According to ML-r2SCAN with HSE06's shift, amorphous Al56Nb35Hf9 oxide (remark: a learned potential made the glass; this method failed a lab check) has an estimated Tauc gap of 4.40 eV.
At the ML-r2SCAN with HSE06's shift level, a-TiO2-MgO (molar ratio 57:43) (remark: a learned potential made the glass; this method failed a lab check) shows an estimated Tauc gap of 4.26 eV.
At the ML-r2SCAN with HSE06's shift level, amorphous C70Te30 oxynitride with 16% N (remark: a learned potential made the glass; this method failed a lab check) shows an estimated Tauc gap of 3.47 eV.
At the ML-r2SCAN with HSE06's shift level, amorphous Hf57Al43 oxynitride with 7% N (remark: a learned potential made the glass; this method failed a lab check) shows an estimated Tauc gap of 4.83 eV.
At the ML-r2SCAN with HSE06's shift level, a-Ge36Te33Se31 (remark: a learned potential made the glass; this method failed a lab check) shows an estimated Tauc gap of 0.77 eV.
At the ML-r2SCAN with HSE06's shift level, a-As50Se33Te17 (remark: a learned potential made the glass; this method failed a lab check) shows an estimated Tauc gap of 1.08 eV.
According to ML-r2SCAN with HSE06's shift, a-S54As46 (remark: a learned potential made the glass; this method failed a lab check) has an estimated Tauc gap of 1.91 eV.
At the ML-r2SCAN with HSE06's shift level, amorphous Se76Al17Hf7 oxynitride with 74% N (remark: a learned potential made the glass; this method failed a lab check) shows an estimated Tauc gap of 3.02 eV.
According to ML-r2SCAN with HSE06's shift, amorphous Al73Ti20Hf7 oxide (remark: a learned potential made the glass; this method failed a lab check) has an estimated Tauc gap of 4.38 eV.
According to ML-r2SCAN with HSE06's shift, a-Si0.54Zn0.46O0.75N0.52 (remark: a learned potential made the glass; this method failed a lab check) has an estimated Tauc gap of 3.71 eV.
According to ML-r2SCAN with HSE06's shift, a-Al53Se24Sb23 (remark: a learned potential made the glass; this method failed a lab check) has an estimated Tauc gap of 1.39 eV.
According to ML-r2SCAN with HSE06's shift, a-Se66Ge20Sb9Si5 (remark: a learned potential made the glass; this method failed a lab check) has an estimated Tauc gap of 1.72 eV.
At the ML-r2SCAN with HSE06's shift level, amorphous Y81Si19 oxide (remark: a learned potential made the glass; this method failed a lab check) shows an estimated Tauc gap of 5.56 eV.
At the ML-r2SCAN with HSE06's shift level, a-W39Te36Se25 (remark: a learned potential made the glass; this method failed a lab check) shows an estimated Tauc gap of 1.57 eV.
At the ML-r2SCAN with HSE06's shift level, a-PbO-TiO2-Al2O3 (molar ratio 59.8:31.5:8.7) (remark: a learned potential made the glass; this method failed a lab check) shows an estimated Tauc gap of 3.35 eV.
According to ML-r2SCAN with HSE06's shift, a-SiO2-Nb2O5-Y2O3-Sc2O3 (molar ratio 65.8:20.8:7.4:6) (remark: a learned potential made the glass; this method failed a lab check) has an estimated Tauc gap of 4.69 eV.
At the ML-r2SCAN with HSE06's shift level, a-TiO2-Ta2O5 (molar ratio 82.4:17.6) (remark: a learned potential made the glass; this method failed a lab check) shows an estimated Tauc gap of 4.13 eV.
At the ML-r2SCAN with HSE06's shift level, amorphous Zr57Ni43 oxide (remark: a learned potential made the glass; this method failed a lab check) shows an estimated Tauc gap of 4.63 eV.
At the ML-r2SCAN with HSE06's shift level, a-ZrO2-SnO2-ZnO (molar ratio 53:35:12) (remark: a learned potential made the glass; this method failed a lab check) shows an estimated Tauc gap of 4.08 eV.
At the ML-r2SCAN with HSE06's shift level, a-MgO-HfO2-SiO2-Nb2O5 (molar ratio 39.1:34.8:17.4:8.7) (remark: a learned potential made the glass; this method failed a lab check) shows an estimated Tauc gap of 4.62 eV.
At the ML-r2SCAN with HSE06's shift level, a-Nb2O5-Al2O3 (molar ratio 59:41) (remark: a learned potential made the glass; this method failed a lab check) shows an estimated Tauc gap of 4.32 eV.
At the ML-r2SCAN with HSE06's shift level, a-Sb66Ge22In12 (remark: a learned potential made the glass; this method failed a lab check) shows an estimated Tauc gap of 0.27 eV.
According to ML-r2SCAN with HSE06's shift, a-As30Se30Ti40 (remark: a learned potential made the glass; this method failed a lab check) has an estimated Tauc gap of 1.95 eV.
At the ML-r2SCAN with HSE06's shift level, a-Na2O-Y2O3 (molar ratio 76:24) (remark: a learned potential made the glass; this method failed a lab check) shows an estimated Tauc gap of 3.51 eV.
At the ML-r2SCAN with HSE06's shift level, a-Te51Ge27Se22 (remark: a learned potential made the glass; this method failed a lab check) shows an estimated Tauc gap of 0.78 eV.
According to ML-r2SCAN with HSE06's shift, a-Al2O3-SiO2-HfO2-TiO2 (molar ratio 32.5:39.7:21.2:6.6) (remark: a learned potential made the glass; this method failed a lab check) has an estimated Tauc gap of 4.60 eV.
At the ML-r2SCAN with HSE06's shift level, a-MgO-ZrO2-SiO2 (molar ratio 63:29:8) (remark: a learned potential made the glass; this method failed a lab check) shows an estimated Tauc gap of 5.36 eV.
According to ML-r2SCAN with HSE06's shift, a-TeO2-Bi2O3 (molar ratio 92.5:7.5) (remark: a learned potential made the glass; this method failed a lab check) has an estimated Tauc gap of 3.57 eV.
At the ML-r2SCAN with HSE06's shift level, a-Te79Se18Hf3 (remark: a learned potential made the glass; this method failed a lab check) shows an estimated Tauc gap of 0.57 eV.
According to ML-r2SCAN with HSE06's shift, a-SiO2-B2O3-HfO2 (molar ratio 55:17:28.1) (remark: a learned potential made the glass; this method failed a lab check) has an estimated Tauc gap of 6.34 eV.
According to ML-r2SCAN with HSE06's shift, a-Ta2O5-GeO2 (molar ratio 52.7:47.3) (remark: a learned potential made the glass; this method failed a lab check) has an estimated Tauc gap of 4.88 eV.
At the ML-r2SCAN with HSE06's shift level, amorphous As39Bi36Se25 (remark: a learned potential made the glass; this method failed a lab check) shows an estimated Tauc gap of 0.81 eV.